Rough figures, taken from calculations and perturbed at random

Q: What does approximate HSE06 give for a complex of fluorine replacing an oxygen atom and lanthanum on the zirconium site in Hf0.5Zr0.5O2 in hafnia's polar orthorhombic form, with Hf and Zr in alternate (001) planes (remark: F_O–La_Zr(-2) has rearranged away from the named sites; the host may rearrange around F_O–La_Zr(-2))?
A: The association energy for F_O(-1) + La_Zr(-1) → F_O–La_Zr(-2) is 1.05 eV.

Q: What does approximate HSE06 give for Y replacing a Hf atom in monoclinic HfO2 in P21/c (remark: the host may rearrange around Y_Hf(+1))?
A: The distance of the +1/0 level below the conduction band is 5.23 eV.

Q: What does approximate HSE06 give for In occupying one Sn site immediately neighbouring In substituting for Sn in litharge-type SnO?
A: The -1/-2 charge-state transition energy above the VBM is 0.89 eV.

Q: What does approximate HSE06 give for interstitial H in monoclinic ZrO2 in P21/c?
A: The +1/-1 thermodynamic level (from VBM) is 4.17 eV.

Q: What does approximate HSE06 give for a complex of La on the Al sublattice and one C atom in place of a host O atom at nearest-neighbour separation in α-Al2O3 in R-3c (remark: C_O–La_Al(+4) may not be converged; the host may rearrange around C_O–La_Al(+4); C_O(+4) may not be converged)?
A: The binding energy (attraction positive) for C_O(+4) + La_Al(0) → C_O–La_Al(+4) is 1.99 eV.

Task: estimate the approximate HSE06 result for interstitial N carrying total charge +1 in Cu2O (cuprite, unpaired electrons: 2).
Answer: hopping barrier for long-range diffusion (in all three dimensions) 1.18 eV

Task: estimate the approximate HSE06 result for a vacant Ga site beside Ge substituting for Ga in wurtzite GaN in P63mc.
Answer: E(+1/0) − E_VBM 1.01 eV

Q: What does approximate HSE06 give for a nearest-neighbor pair of a missing tungsten atom and a vacant tungsten site in bulk 2H-WS2?
A: The binding energy (positive if they attract) (between neutral defects) is 2.69 eV.